ML estimates for materials that may not exist

ML-HSE06+SOC run on interface of In₀.₆₈₇₅Ga₀.₃₁₂₅As₀.₆₈₇₅Sb₀.₃₁₂₅ with In₀.₁₈₇₅Ga₀.₈₁₂₅As₀.₁₈₇₅Sb₀.₈₁₂₅ on a (001) GaSb substrate (remark: this method failed a lab check) finished: CBO (second layer relative to the first layer) = 0.5 eV
ML-r2SCAN and r2SCAN+rVV10 run on Y₄In₂PdCl₁₆ (space group P3m1, trigonal) finished: ε(0) = 7